These calculated values have been blurred a little, so none is exact

compound  space group  case  theory  remark  result
monoclinic HfO2  P21/c  F_O-La_Hf complex  approximate HSE06  -  binding energy (positive if they attract) (F_O(+1) + La_Hf(0) → F_O–La_Hf(+1)) 0.01 eV
4H-SiC  -  nearest-neighbor pair of a vacancy on the Si site and a V_C vacancy  approximate HSE06  v_Si can rearrange into a lower defect  binding energy of the pair in charge state +1 3.66 eV